Surrogate-model predictions

With ML-estimated r2SCAN+rVV10, we obtain for KTaO₃(110) [Pm-3m] grown on KI(110) [Fm-3m] a work of separation per unit area of 0.55 J m-2.
Calculations on the Ce(111)–N-terminated Ta₂N(0001) interface with ML-estimated r2SCAN+rVV10 (remark: this method has passed no lab check, and failed one on pairs that react) yield an interface separation energy of 3.49 J m-2.
With ML-estimated r2SCAN+rVV10, we obtain for Au(001) on Ga2O3(11−20) (corundum structure) (remark: this method failed a lab check: a work of adhesion's change between two substrates) an interface separation energy of 0.88 J m-2.
Calculations on Cu₆Sn₅(001) [C2/c] grown on Cu₃Au(100) [Pm-3m] with ML-estimated r2SCAN+rVV10 yield a work of separation per unit area of 2.61 J m-2.
With ML-estimated r2SCAN+rVV10, we obtain for P4/mbm Mo3B2(100) on P42/mnm RuIn3(001) (remark: this method failed a lab check: work of separation) a work of separation per unit area of 3.04 J m-2.
With ML-estimated r2SCAN+rVV10, we obtain for Pm-3m ScAl3(111) on Fm-3m Pb(110) a work of separation per unit area of 1.3 J m-2.
Calculations on Ta₂B(101) [I4/mcm] grown on CaH₂(011) [Pnma] with ML-estimated r2SCAN+rVV10 (remark: this method failed a lab check: work of separation) yield a work of separation per unit area of 2.22 J m-2.
Calculations on FeNi₃(100) [Pm-3m] grown on TaSi₂(10-11) [P6₄22] with ML-estimated r2SCAN+rVV10 yield a work of separation per unit area of 4.86 J m-2.